Estimated by a model fitted to DFT

{"compound": "zinc-blende SiC", "system": "Cl on C's site next to P on Si's site", "method": "estimated HSE06", "remark": "shallow levels aren't counted", "transition level for +2/+1 relative to the VBM [eV]": 2.04}
{"compound": "HfZrO4", "space_group": "Pc", "system": "single O vacancy and Br substituting for O on neighbouring sites, an ordered alloy", "method": "ML-HSE06", "energy released by the reaction Br_O(+3) + v_O(+2) → Br_O–v_O(+5) [eV]": -0.02}
{"compound": "β-Ga2O3", "system": "K_Ga-N_O pair", "method": "ML-estimated HSE06", "binding energy for K_Ga(-1) + N_O(+1) → K_Ga–N_O(0) [eV]": 1.98}
{"compound": "monoclinic HfO2", "system": "Mg-on-Hf substitution and K at an interstitial site on neighbouring sites", "method": "ML-predicted HSE06", "binding energy of the +1 complex [eV]": 0.74}
{"compound": "alpha-quartz SiO2", "system": "Cd on Si's site next to Sr on Si's site", "method": "ML-estimated HSE06", "binding energy of the pair in charge state 0 [eV]": 2.95}
{"compound": "wurtzite GaN", "system": "single K atom replacing Ga and the B-on-Ga substitution on neighbouring sites", "method": "estimated HSE06", "Fermi-level-dependent binding energy at mid-gap [eV]": 0.84}
{"compound": "θ-Al2O3", "space_group": "C2/m", "system": "C_Al substitution next to a Sr_Al substitution", "method": "ML-predicted HSE06", "remark": "shallow levels aren't counted", "transition level for 0/-1 relative to the VBM [eV]": 5.12}
{"compound": "diamond cubic elemental silicon", "space_group": "Fd-3m", "system": "substitutional vanadium impurity adjacent to a substitutional B impurity", "method": "surrogate DFT-HSE06", "binding energy (positive if they attract) (Fermi level at mid-gap) [eV]": 0.54}
{"compound": "baddeleyite (ZrO2)", "system": "As substituting for O directly beside Mg occupying one Zr site", "method": "ML-HSE06", "pair binding energy (As_O(+5) + Mg_Zr(0) → As_O–Mg_Zr(+5)) [eV]": 3.77}
{"compound": "ZrSiO4", "system": "Sc_int(+1), zircon-type", "method": "ML-predicted r2SCAN", "migration barrier [eV]": 0.26}
{"compound": "2H-WS2", "system": "Se_S-V_S pair", "method": "ML-estimated HSE06", "binding energy (attraction positive) for Se_S(0) + v_S(-1) → Se_S–v_S(-1) [eV]": 0.06}
{"compound": "c-BN", "system": "nearest-neighbour configuration of the B vacancy and Mg substituting for B", "method": "estimated HSE06", "association energy for Mg_B(-1) + v_B(-2) → Mg_B–v_B(-3) [eV]": -0.16}